Source of all values: a machine-learned model estimating the named method's output, not calculations or measurements. Some random noise has been added.

ML-estimated HSE06 neutral-state binding energy for a complex of one Te atom in place of a host S atom and one Ti atom in an interstitial position at nearest-neighbour separation in bulk 2H-WS2: 0.1 eV.
We consider the nearest-neighbour pair of one B atom in an interstitial position and Au at an interstitial site in Si2N2O (Cmc21) (remark: all defects neutral), for which the ML-estimated HSE06 binding energy is 3.22 eV.
If you need the trap binding energy (last interstitial only, all species neutral, positive if trapped) for interstitial C bound to a vacancy decorated with three P on adjacent substitutional sites in silicon, ML-estimated HSE06 gives 2.27 eV.
Density functional theory with ML-estimated HSE06 puts the neutral binding energy (referenced to the two isolated neutral defects, positive if pairing is favoured) for a pair of adjacent defects in SnO2 comprising one N atom in an interstitial position and a single Au interstitial at 1.7 eV.
Modelling a film of In(101) on rock salt-type VC(110) with a sheet density of 1.3e15 H atoms per cm² at the interface (remark: not checked against measurements) with ML-estimated r2SCAN, one finds that the relaxed work of adhesion is 0.4 J/m2.
The relaxed work of adhesion for an interface holding N at a coverage of 0.80 ML between Ag(111) and Mo5Si3(101) (W5Si3 structure) (remark: this method has passed no lab check, and failed one on pairs that react), according to ML-estimated r2SCAN+rVV10, is 1.53 J/m2.
Method: ML-estimated r2SCAN+rVV10; property: separation energy per unit area (after relaxation, impurity kept on the side that minimizes the energy); structure: the Fe(110)/B-ended aluminium diboride-type TiB2(0001) interface with N at 12.6 atoms per nm² (remark: this method has passed no lab check, and failed one on pairs that react); value: 2.20 J/m².
In ML-estimated HSE06, the binding energy (cost of moving the two defects far apart, all species neutral) associated with the 1NN complex of a single Co interstitial with Ag at a site normally held by Ge in SiGe is 1.6 eV.
The short answer is that the ML-estimated r2SCAN relaxed separation work for Na(110) on C54-type TiSi2(001) with F at 0.88 monolayer coverage where the two meet (remark: not checked against measurements) is 0.9 J/m2.
The ML-estimated r2SCAN value of the impurity-modified work of separation for TiN(110) (rock salt structure) covered first with 7.9e14 atoms/cm² of B and then with W(110) (remark: not checked against measurements) is 3.49 J/m².
For reference, the ML-estimated r2SCAN minimum segregation energy (interface minus semiconductor interior, at the most favourable site) for a single C atom replacing Si at the Si(111) face beneath a layer of PtIn2 (remark: an idealized interface) is about -0.9 eV.
For a pair of adjacent defects in SiGe (F-43m) comprising the S-on-Si substitution and Au at a site normally held by Ge, ML-estimated HSE06 gives the neutral complex binding energy as 1.99 eV.
The pair binding energy (neutral charge states, negative if unbound) that ML-estimated HSE06 assigns to Y occupying one Ge site directly beside Cd at a site normally held by Ge in Ge is 1.88 eV.
The short answer is that the ML-estimated r2SCAN+rVV10 work of separation (relaxed, with the impurity staying on whichever surface gives the lower energy) for Cr(110) deposited over 5.5 atoms/nm² of B on KCl(110) (rock salt structure) (remark: this method failed a lab check: a work of adhesion's change between two substrates) is 0.73 J/m².
The entry for the Ca(111)/N-ended Ta2N(11-21) (ε-Fe2N structure) interface with 13.7 atoms/nm² of B (remark: this method has passed no lab check, and failed one on pairs that react) records the ML-estimated r2SCAN+rVV10 relaxed separation work as 1.83 J/m².
The short answer is that the ML-estimated r2SCAN segregation energy (final minus initial energy as the dopant leaves the semiconductor interior for the best interface site) for N substituting for Si at the buried interface of Ca (fcc)-covered Si(110) (remark: an idealized interface) is -2.36 eV.
